| formula | functional | remark | electron barrier [eV] |
|---|---|---|---|
| molybdenum disilicide (110) (I4/mmm) deposited on gallium fluoride (0001) (R-3c), lattice match 2 | ML-r²SCAN+rVV10 with HSE06 band edges | this method failed a lab check | 1.84 |
| trinickel phosphide (100) (I-4) deposited on zinc telluride (100) (F-43m) | ML-r²SCAN+rVV10 with HSE06 band edges | this method failed a lab check | 1.44 |
| copper (110) (Fm-3m) deposited on GeAsSe (001) (Pnna) | ML-r²SCAN+rVV10 with HSE06 band edges | this method failed a lab check | 0.93 |
| Fm-3m LaH2(110) on P213 RuSi(100) | ML-r²SCAN+rVV10 with HSE06 band edges | this method failed a lab check | 0.35 |